Machine-learned estimates follow: all values approximate what the named method would give, and none is a calculation or measurement. Some random noise has been added.

With exchange and correlation described by surrogate DFT-HSE06, the binding energy (positive if they attract) (between neutral defects) for a defect pair of Mo in an interstitial position and a F dopant on an O site in α-quartz GeO2 is -0.1 eV.
For the segregation energy per atom (most stable interface position minus a position inside the semiconductor) of an interface between a-TaYO4 and Si(001) containing the Na_i defect (remark: an idealized interface; a learned potential made the glass), surrogate DFT-r2SCAN yields about -2.92 eV.
System: the Mg_Zr–Y_Zr pair in monoclinic ZrO2; functional: surrogate DFT-HSE06; binding energy (positive if they attract) (between neutral defects): about -0.2 eV.
The short answer is that the surrogate DFT-HSE06 binding energy for neutral defects (positive if bound) for F on S's site next to interstitial Nb in zinc-blende ZnS (F-43m) is about 2.08 eV.
The E_bind (isolated defects minus complex) for neutral defects that surrogate DFT-HSE06 assigns to a complex of a platinum interstitial and a hafnium interstitial (Pt_i–Hf_i) in quartz (silicon(IV) oxide) (#154) is about 4.0 eV.
